All values below are estimates from a machine-learned model of what the named method would give, not calculations or measurements. Some random noise has been added.

When the O_i defect sitting between the NiP film and the Si(110) surface (remark: an idealized interface) is treated with estimated r2SCAN, the segregation energy (final minus initial energy as the dopant leaves the semiconductor interior for the best interface site) is -0.91 eV.
Modelling the Nb interstitial at the interface of Si(001) with an overlayer of Au (fcc) (remark: an idealized interface) with estimated r2SCAN, one finds that the segregation energy (minimum dopant energy over interface sites minus its energy within the semiconductor) is about -1.3 eV.
Density functional theory with estimated r2SCAN puts the segregation energy (final minus initial energy as the dopant leaves the semiconductor interior for the best interface site) for the S_i defect at the buried interface of amorphous Si0.9Ge0.1O2-covered Si(001) (remark: an idealized interface; a learned potential made the glass) at -1.8 eV.
[estimated r2SCAN] The segregation energy per dopant atom for BaSi on Si(001) with the Sc interstitial at the interface (remark: an idealized interface) is -2.1 eV.
We report the estimated r2SCAN segregation energy (final minus initial energy as the dopant leaves the semiconductor interior for the best interface site) for ZrMo2 on SiGe(110) with one Cu atom in an interstitial position at the interface (remark: an idealized interface) as -1.8 eV.
Q: What is the estimated r2SCAN dopant segregation energy for one Se atom in place of a host Si atom at the plane of contact between NbGe2 (CrSi2 type) and Si(110) (remark: an idealized interface)? A: about -2.41 eV.
Note that the estimated r2SCAN dopant segregation energy (positive if the dopant prefers the semiconductor interior to every interface site) for Al at an interstitial site in the interfacial region of NbGe2/Si(111) (remark: an idealized interface) is -2.85 eV.
Turning to P occupying one Ge site placed at the Pd5B2-on-Ge(111) interface (remark: an idealized interface), the estimated r2SCAN best-site segregation energy amounts to -0.8 eV.
In the case of the Mo3Ge/Ge(110) interface with the Ru interstitial (remark: an idealized interface), the interfacial segregation energy from estimated r2SCAN is about -2.5 eV.
Estimated segregation energy for Ru2Si (Co2Si type) on SiGe(110) with one Zn atom in an interstitial position at the interface (remark: an idealized interface) (estimated r2SCAN): -1.96 eV.
Going by estimated r2SCAN, the interfacial dopant segregation energy for an extra W atom between lattice sites at the interface of Cu on Ge(110) (remark: an idealized interface) should be -2.4 eV.
The table lists the estimated r2SCAN segregation energy (negative when the best interface site is more stable than a site inside the semiconductor) for Li at an interstitial site at the plane of contact between Mo3Ge and Si(001) (remark: an idealized interface) as -0.79 eV.
Note on the Pd5B2 (relaxed from COD 1525620)/Si(111) interface with an interstitial vanadium atom (remark: an idealized interface): interfacial dopant segregation energy with estimated r2SCAN is -1.7 eV.
For Ga at a site normally held by Si at the interface between Hf5Ga3 (relaxed from COD 1523286) and SiGe(001) (remark: an idealized interface), the segregation energy per atom (most stable interface position minus a position inside the semiconductor) at the estimated r2SCAN level of theory is -1.2 eV.
At the estimated r2SCAN level, the segregation energy (energy change on moving the dopant from inside the semiconductor to its most stable interface site) for an extra O atom between lattice sites in the interfacial region of Pd2B/Si(001) (remark: an idealized interface) is -0.4 eV.
The interfacial segregation energy (energy at the preferred interface site, taking the semiconductor interior as zero) for interstitial Au at the Tl/Ge(001) interface (remark: an idealized interface), according to estimated r2SCAN, is -3.0 eV.
